At the ML-r²SCAN level, triclinic La2TiCrO8 in P-1, No. 2 (at a temperature of 300 K) shows a thermal diffusivity due to phonons of 0.9 mm²/s. At the ML-r2SCAN+rVV10 level, orthorhombic MgCdS2 in Pmn2_1, No. 31 (at a temperature of 300 K) shows a thermal diffusivity due to phonons of 5 mm²/s. At the ML-r2SCAN+rVV10 level, orthorhombic LiScUSe4 in Imma, No. 74 (at a temperature of 300 K) shows a thermal diffusivity due to phonons of 2.6 mm²/s. At the ML-r²SCAN level, MgZn2O3 in P63mc (at 300 K) shows a thermal diffusivity due to phonons of 13 mm²/s. According to ML-r2SCAN+U, Ba8Fe2Ru2O13 in C2/m (at 300 K) has a thermal diffusivity due to phonons of 1.5 mm²/s. At the ML-r2SCAN+rVV10 level, orthorhombic CsHoGeS4 in P2_12_12_1, No. 19 (at a temperature of 300 K) shows a thermal diffusivity due to phonons of 0.7 mm²/s. At the ML-r²SCAN level, tetragonal YInS3 in I-4, No. 82 (at a temperature of 300 K) shows a thermal diffusivity due to phonons of 0.9 mm²/s. According to ML-r²SCAN, NaTaO2 in P-6m2 (at 300 K) has a thermal diffusivity due to phonons of 15 mm²/s. According to ML-r2SCAN+U, perovskite GdVO3 (at a temperature of 300 K) has a thermal diffusivity due to phonons of 2.7 mm²/s. At the ML-r2SCAN+U level, monoclinic MnMo2O6 in C2/m, No. 12 (at a temperature of 300 K) shows a thermal diffusivity due to phonons of 2.1 mm²/s. At the ML-r²SCAN level, Ca2Au3RuO6 in C2/m (at 300 K) shows a thermal diffusivity due to phonons of 3.9 mm²/s. According to ML-r2SCAN+rVV10, hexagonal CaYLiTe3 in P6_3mc, No. 186 (at a temperature of 300 K) has a thermal diffusivity due to phonons of 1.8 mm²/s.